{"formula": "Os(0001) on K-ended KMgF3(001) (cubic perovskite structure)", "xc": "ML-r²SCAN+rVV10 with HSE06 band edges", "electron barrier [eV]": 6.05}
{"formula": "Bi (0001)–MoO3 (100) interface", "xc": "ML-r²SCAN+rVV10 with HSE06 band edges", "electron barrier [eV]": 0.43}
{"formula": "Mo (110)–MgO (110) interface", "xc": "ML-r²SCAN+rVV10 with HSE06 band edges", "electron barrier [eV]": 2.58}
{"formula": "Ca (111)–ZnGa2O4 (001) interface", "xc": "ML-r²SCAN+rVV10 with HSE06 band edges", "electron barrier [eV]": 0.00}
{"formula": "W (110)–ZrSiO4 (100) interface", "xc": "ML-r²SCAN+rVV10 with HSE06 band edges", "electron barrier [eV]": 1.95}
{"formula": "Ag (001)–KMgF3 (110) interface", "xc": "ML-r²SCAN+rVV10 with HSE06 band edges", "electron barrier [eV]": 3.33}
{"formula": "Zr(0001) on YF3(111) (β-YF3 structure)", "xc": "ML-r²SCAN+rVV10 with HSE06 band edges", "electron barrier [eV]": 3.08}
{"formula": "In (101)–corundum-type Ga2O3 (11−20) interface", "xc": "ML-r²SCAN+rVV10 with HSE06 band edges", "electron barrier [eV]": 0.35}
{"formula": "CuAu (101)–MgWO4 (010) interface", "xc": "ML-r²SCAN+rVV10 with HSE06 band edges", "electron barrier [eV]": 1.23}
{"formula": "Rh (001)–Li2SiO3 (100) interface", "xc": "ML-r²SCAN+rVV10 with HSE06 band edges", "electron barrier [eV]": 3.35}
{"formula": "AgMg (110)–Sr2TiO4 (001) interface", "xc": "ML-r²SCAN+rVV10 with HSE06 band edges", "electron barrier [eV]": 0.25}
{"formula": "Rh (111)–ZnGa2O4 (001) interface", "xc": "ML-r²SCAN+rVV10 with HSE06 band edges", "electron barrier [eV]": 1.44}